Q: What does ML-r2SCAN+rVV10 with HSE06 band edges give for a C2/m Ni3Sn4(20-1)/I4/mmm Sr3Ti2O7(001) stack (remark: this method failed a lab check)?
A: The electron Schottky barrier is 0.48 eV.